Properties predicted by machine learning for materials that may not exist (not first-principles results).

A Li dopant on a Cd site in CdGeP2 (I-42d, No. 122) was studied in ML-DD-RSH-CAM (remark: further charges may be stable), where its charge-state transition level (0/−1) referenced to the VBM equals 0.00 eV. CoPZr (F-43m, No. 216) was studied in ML-r2SCAN, quasi-harmonic to first order, where its r²SCAN orientation-averaged coefficient of linear thermal expansion at room temperature equals 7.6 ppm/K. Within an ML model of the study of a defect (r2SCAN, against HSE06's band edges, with one trapped carrier's self-interaction removed), a Zr dopant on a Nb site in Li4NbO12Ta3 (R3, No. 146) (remark: further charges may be stable) is found to have a formation energy of the defect with the Fermi level at mid-gap, under growth conditions that favour it of -0.17 eV. The (100) surface plane of O4PdV (I41md, No. 109) was studied in ML-DFT-r2SCAN, where its ionization potential (IP) equals 6.56 eV. Within ML-DFT-r2SCAN, W0.47Si0.53 glass (remark: a learned potential made the glass; the modulus is about 15% above a fully relaxed glass's) is found to have a Young's modulus of elasticity of 210 GPa. Within ML-r2SCAN+rVV10, P63/mmc SrIn2P2(0001) on top of F-43m YNiSb(110), fit 2 (remark: this method failed a lab check) is found to have an interfacial work of separation of 1.83 J m-2. the amorphous Al2O3/MgSr interface was studied in ML-DFT-r2SCAN (remark: a learned potential made the glass; this method failed a lab check), where its effective metal work function equals 3.27 eV. R-3m Bi2Te2Se(0001) on P-3m1 Mg3Sb2(10-11) was studied in ML-r2SCAN+rVV10 with HSE06 band edges, where its valence band step from Mg3Sb2 to Bi2Te2Se equals -1.20 eV. Within ML-r2SCAN+rVV10 with HSE06 band edges, P4/mbm Nb3Si2(100)/I4/mmm Ca4Bi2O(001) (remark: this method failed a lab check) is found to have an electron barrier height of 0.56 eV. Within ML-DFT-r2SCAN, C2Sn2TaTi2 (R-3m, No. 166) is found to have a ħω_p of 4.67 eV. monolayer SnS2 on Co(0001) was studied in ML-r2SCAN+rVV10, where its rigid work of separation equals 3.56 J m-2. Within ML-r2SCAN+rVV10, I4/mmm Ca4Bi2O(001) on top of P-3m1 BaMg2Bi2(10-11) (remark: this method failed a lab check) is found to have an interfacial work of separation of 0.77 J m-2.